Machine-learning estimates, not calculations

According to surrogate r2SCAN+rVV10, a CaGeN₂(110) (I-42d)/BaPdS₂(010) (Cmcm) junction has a work of separation of 0.61 J m-2.
At the surrogate r2SCAN+rVV10 level, W(110) on Mo-ended MoB2(0001) (rhombohedral MoB2 structure) (remark: this method has passed no lab check, and failed one on pairs that react) shows a work of separation of 6.25 J m-2.